Machine-learning estimates, not calculations

With ML-predicted r2SCAN+rVV10, we obtain for a film of D88 Ti5Si3(10-10) on A15 Nb3Te(100) an ideal work of separation of 3.87 J m-2.

Calculations on a film of monoclinic ZrTe3(001) on rhombohedral B(11-20) with ML-predicted r2SCAN+rVV10 (remark: this method failed a lab check: work of separation) yield an ideal work of separation of 1.25 J m-2.

Calculations on a film of orthorhombic Ta5B6(010) on monoclinic GdNbO4(110) with ML-predicted r2SCAN+rVV10 (remark: this method failed a lab check: work of separation) yield an ideal work of separation of 1.21 J m-2.

Calculations on a film of bcc Li(110) on AlB2-type YSi2(11-20) with ML-predicted r2SCAN+rVV10 yield an ideal work of separation of 1.5 J m-2.

With ML-predicted r2SCAN+rVV10, we obtain for a film of hexagonal Zn(0001) on cubic FeSi(110) (remark: this method failed a lab check: work of separation) an ideal work of separation of 2.27 J m-2.

Calculations on a Ru(0001)/BaWO4(001) stack with ML-predicted r2SCAN+rVV10 (remark: this method failed a lab check: a work of adhesion's change between two substrates) yield an ideal work of separation of 0.92 J m-2.

With ML-predicted r2SCAN+rVV10, we obtain for a film of cubic FeNi3(100) on orthorhombic Ag3Sn(001) an ideal work of separation of 2.91 J m-2.

Calculations on a film of cubic Mo3Si(111) on hcp Os(0001) with ML-predicted r2SCAN+rVV10 yield an ideal work of separation of 5.28 J m-2.

With ML-predicted r2SCAN+rVV10, we obtain for a film of hexagonal NiSb(0001) on tetragonal MnIr(112) an ideal work of separation of 3.67 J m-2.

Calculations on a film of cubic YH2(111) on trigonal CaMg2N2(0001) with ML-predicted r2SCAN+rVV10 (remark: this method failed a lab check: work of separation) yield an ideal work of separation of 1.32 J m-2.

Calculations on a film of cubic ScAs(100) on cubic ZnS(100) with ML-predicted r2SCAN+rVV10 (remark: this method failed a lab check: work of separation) yield an ideal work of separation of 1.2 J m-2.

Calculations on I4/m Hf5Te4(110) on P63/mmc AlTi4N3(0001) with ML-predicted r2SCAN+rVV10 yield an ideal work of separation of 2.59 J m-2.

Calculations on Fm-3m Co2MnGa(110) on I41/amd HfSiO4(101) with ML-predicted r2SCAN+rVV10 (remark: this method failed a lab check: work of separation) yield an ideal work of separation of 1.29 J m-2.

Calculations on a film of hexagonal Pt2B(0001) on fcc Au(111) with ML-predicted r2SCAN+rVV10 yield an ideal work of separation of 3.21 J m-2.

With ML-predicted r2SCAN+rVV10, we obtain for a film of L12 VIr3(110) on olivine-type Ca2GeO4(010) (remark: this method failed a lab check: work of separation) an ideal work of separation of 1.73 J m-2.

Calculations on a film of fcc Pt(100) on hexagonal SrPd5(0001) with ML-predicted r2SCAN+rVV10 yield an ideal work of separation of 3.93 J m-2.